{"formula": "interface between Rh (001) and BaO-terminated BaTiO3 (001) (cubic perovskite type)", "xc": "ML-r2SCAN+rVV10", "remark": "this method failed a lab check", "wetting angle [deg]": 136}
{"formula": "Rb2InScO4", "sg": "No. 82", "xc": "ML-r2SCAN", "effective electron mass in the c direction [m0]": 0.52}
{"formula": "CaPtSb", "sg": "Pnma", "xc": "ML-r2SCAN", "B/G ratio": 2.27}
{"formula": "LiLaNi", "sg": "No. 63", "xc": "ML-r2SCAN", "Poisson ratio": 0.322}